These calculated values have been blurred a little, so none is exact

formula & case & method & binding energy (positive if they attract) (B_Si(-1) + H_i(+1) → B_Si–H_i(0)) [eV] \\
\hline
4H-SiC & B–H defect pair (B_Si–H_i) & approximate HSE06 hybrid DFT & 2.54 \\